Machine-learning estimates, not calculations

Cr(110)/CaF₂(110) interface
functional: ML-r²SCAN+rVV10
remark: this method failed a lab check: a work of adhesion's change between two substrates
interfacial work of separation: 0.84 J m⁻²

ScS(100)/ZnAl₂Te₄(100)
functional: ML-r²SCAN+rVV10
remark: this method failed a lab check: work of separation
interfacial work of separation: 0.35 J m⁻²

YIr₂(110)/CdF₂(110)
functional: ML-r²SCAN+rVV10
remark: this method failed a lab check: work of separation
interfacial work of separation: 2.55 J m⁻²

Nb₃Au(110)/Pt(111)
functional: ML-r²SCAN+rVV10
interfacial work of separation: 5.73 J m⁻²

TiSe₂(0001)/AgScO₂(0001)
functional: ML-r²SCAN+rVV10
remark: this method failed a lab check: work of separation
interfacial work of separation: 0.99 J m⁻²

I41md NbP(001) on Pnma PdSi(101)
functional: ML-r²SCAN+rVV10
interfacial work of separation: 3.68 J m⁻²

RbCaF₃(110)/CuGaO₂(011̄2)
functional: ML-r²SCAN+rVV10
interfacial work of separation: 1.07 J m⁻²

Sr₃SnO(100)/SrCaSi(001)
functional: ML-r²SCAN+rVV10
remark: this method failed a lab check: work of separation
interfacial work of separation: 1.04 J m⁻²

ScTe(101̄0)/Tb₂O₂Te(101)
functional: ML-r²SCAN+rVV10
remark: this method failed a lab check: work of separation
interfacial work of separation: 0.76 J m⁻²

Ba(110)/PbO(001) interface
functional: ML-r²SCAN+rVV10
remark: this method failed a lab check: a work of adhesion's change between two substrates
interfacial work of separation: 0.45 J m⁻²

BaZrO₃(110)/RbBr(110)
functional: ML-r²SCAN+rVV10
interfacial work of separation: 0.5 J m⁻²

CoSi(100)/ThRh₃(100)
functional: ML-r²SCAN+rVV10
interfacial work of separation: 4.57 J m⁻²

NbIr₃(111)/HoS(100)
functional: ML-r²SCAN+rVV10
interfacial work of separation: 2.47 J m⁻²

Pm-3m ScRh3(111) on Fm-3m Pt(111)
functional: ML-r²SCAN+rVV10
interfacial work of separation: 4.88 J m⁻²

YCu₅(112̄1)/Mo(110)
functional: ML-r²SCAN+rVV10
interfacial work of separation: 3.58 J m⁻²

R-3m NaYS2(0001) on Cmcm CaSO4(100)
functional: ML-r²SCAN+rVV10
interfacial work of separation: 0.37 J m⁻²